crystal  space group  functional  elastic constant (C11) [GPa]
tetragonal AuPd9Ti2  P4/mmm, tetragonal  ML-r2SCAN  244
hexagonal Ni2PtTe6  P-62m, hexagonal  ML-r2SCAN  110
triclinic BiO4Ta  P-1, triclinic  ML-r2SCAN  200
Cs3LiBe3InCl13  P21  ML-r2SCAN+rVV10  28
Ba5Np3O8  R-3m  ML-r2SCAN  156
tetragonal As2Ba3Pt  I4/mmm, tetragonal  ML-r2SCAN+rVV10  74
tetragonal C4Ir4Sr  P42/n, tetragonal  ML-r2SCAN  305
tetragonal Fe2Pt3Ta5V2  P4/mmm, tetragonal  ML-r2SCAN  320